Formula & Theory & Electron barrier [eV] \\
\hline
Pt(111)/Bi$_2$O$_3$(−101) (bismite type) stack & ML-r²SCAN+rVV10 with HSE06 band edges & 2.04 \\